{"compound": "In3Ru4Sn4", "space_group": "I-43m, No. 217", "method": "ML-r²SCAN", "absorption of a small sphere in water (400 to 700 nm) [μm²/μm³]": 10.2}
{"compound": "SnPd2Ge", "space_group": "Pnma, No. 62", "method": "ML-r²SCAN", "absorption of a small sphere in water (400 to 700 nm) [μm²/μm³]": 15.4}
{"compound": "Mg2MnPd9", "space_group": "P4/mmm, No. 123", "method": "ML-r²SCAN", "absorption of a small sphere in water (400 to 700 nm) [μm²/μm³]": 17.0}
{"compound": "YAu", "space_group": "Pm-3m, No. 221", "method": "ML-r²SCAN", "absorption of a small sphere in water (400 to 700 nm) [μm²/μm³]": 31.8}
{"compound": "La3Gd6Mg5Ag2O7", "space_group": "R-3m, No. 166", "method": "ML-r²SCAN", "absorption of a small sphere in water (400 to 700 nm) [μm²/μm³]": 31.4}
{"compound": "LaIn2Ga5", "space_group": "Immm, No. 71", "method": "ML-r²SCAN", "absorption of a small sphere in water (400 to 700 nm) [μm²/μm³]": 8.52}
{"compound": "YMnSn", "space_group": "P-62m, No. 189", "method": "ML-r²SCAN", "absorption of a small sphere in water (400 to 700 nm) [μm²/μm³]": 15.4}
{"compound": "SrPd6As2", "space_group": "P4/mmm", "method": "ML-r²SCAN", "absorption of a small sphere in water (400 to 700 nm) [μm²/μm³]": 21.9}
{"compound": "VWNiAl", "space_group": "F-43m, No. 216", "method": "ML-r²SCAN", "absorption of a small sphere in water (400 to 700 nm) [μm²/μm³]": 9.5}
{"compound": "GaTaOs", "space_group": "Cmcm", "method": "ML-r²SCAN", "absorption of a small sphere in water (400 to 700 nm) [μm²/μm³]": 7.62}
{"compound": "Sc2Os3Ge", "space_group": "R-3m, No. 166", "method": "ML-r²SCAN", "absorption of a small sphere in water (400 to 700 nm) [μm²/μm³]": 13.8}
{"compound": "Nb3Cu2Si2Mo5Pt12", "space_group": "Pmma, No. 51", "method": "ML-r²SCAN", "absorption of a small sphere in water (400 to 700 nm) [μm²/μm³]": 9.8}
{"compound": "Tb4Al5Ni12Sn3", "space_group": "P4/nmm, No. 129", "method": "ML-r²SCAN", "absorption of a small sphere in water (400 to 700 nm) [μm²/μm³]": 19.4}
{"compound": "LuPdIn", "space_group": "P-62m, No. 189", "method": "ML-r²SCAN", "absorption of a small sphere in water (400 to 700 nm) [μm²/μm³]": 17.1}
{"compound": "BaLaCo2Bi4", "space_group": "P3121, No. 152", "method": "ML-r2SCAN+rVV10", "absorption of a small sphere in water (400 to 700 nm) [μm²/μm³]": 15.2}
{"compound": "La2Pd6SiSn", "space_group": "C2/m, No. 12", "method": "ML-r²SCAN", "absorption of a small sphere in water (400 to 700 nm) [μm²/μm³]": 18.9}